According to ML-r2SCAN, tetragonal La2Pd4AuGa3 (P-4m2, no. 115) has a predicted band gap of 0.00 eV. According to ML-PBEsol, ScTa7Nb16Rh8 (Imm2) has a predicted band gap of 0.00 eV. At the ML-r2SCAN+rVV10 level, Si26.9Al4.4Ti2.7O65.9 glass (remark: a learned potential made the glass) shows a Young's modulus of 68 GPa. According to ML-r2SCAN+rVV10, a triclinic C28H26O4Ti8S14(001) slab (P-1, no. 2) has an ionization energy of 4.54 eV. At the ML-r2SCAN level, glassy cobalt-iron-hafnium-boron (34 at.% Co, 28 at.% Fe, 11 at.% Hf and 27 at.% B) (remark: a learned potential made the glass) shows a formation energy of -0.11 eV/atom. According to ML-r2SCAN, monoclinic Y2ScRhAl3Pt2 (P2/m, no. 10) has a bulk modulus of 117 GPa. According to an ML model of a dielectric-dependent hybrid + SOC, AgTaO3/SrSnO3 on CaHf0.75Ti0.25O3(001) (remark: this method failed a lab check) has an electron barrier from the first layer into the second of 0.15 eV. According to ML-r2SCAN+rVV10 with HSE06 band edges, CoAl(110)/InTaO4(010) has an electron barrier of 1.50 eV. According to ML-r2SCAN, the Rh/a-Al2O3 interface, with 4.5 O/nm² at the interface (remark: a learned potential made the glass) has a unrelaxed work of separation of 1.65 J/m². At the ML-r2SCAN+rVV10 with HSE06 band edges level, the MgTe2(100)/Bi2MgO6(100) interface shows a valence offset (film less substrate) of 1.72 eV. At the ML-r2SCAN+rVV10 level, K3ScBi2 (Ibam) shows a mean electron mass of 0.41 m_e. According to ML-r2SCAN+rVV10, Mg(0001) deposited on Ag2ZnSiS4(010) (remark: this method failed a lab check) has a work of separation of 0.77 J/m².